{"formula": "rock salt-type NaF(110) covered by Bi(0001)", "xc": "ML-r2SCAN+rVV10 with HSE06 band edges", "Schottky barrier to the conduction band [eV]": 4.17}
{"formula": "monazite-type LaPO4(010) covered by Pb(111)", "xc": "ML-r2SCAN+rVV10 with HSE06 band edges", "Schottky barrier to the conduction band [eV]": 3.36}
{"formula": "rhombohedral trifluoride-type AlF3(11−20) covered by Pb(111)", "xc": "ML-r2SCAN+rVV10 with HSE06 band edges", "Schottky barrier to the conduction band [eV]": 1.10}
{"formula": "monazite-type LaPO4(010) covered by Fe(110)", "xc": "ML-r2SCAN+rVV10 with HSE06 band edges", "Schottky barrier to the conduction band [eV]": 3.23}
{"formula": "Ta(110) on ZnF2(100) (rutile structure)", "xc": "ML-r2SCAN+rVV10 with HSE06 band edges", "Schottky barrier to the conduction band [eV]": 1.31}
{"formula": "orthorhombic perovskite-type NaTaO3(001) covered by CuZn(110)", "xc": "ML-r2SCAN+rVV10 with HSE06 band edges", "Schottky barrier to the conduction band [eV]": 0.23}
{"formula": "ilmenite-type ZnTiO3(0001) covered by Ni(001)", "xc": "ML-r2SCAN+rVV10 with HSE06 band edges", "Schottky barrier to the conduction band [eV]": 1.80}
{"formula": "trigonal boria-type B2O3(01−11) covered by Au(001)", "xc": "ML-r2SCAN+rVV10 with HSE06 band edges", "Schottky barrier to the conduction band [eV]": 3.67}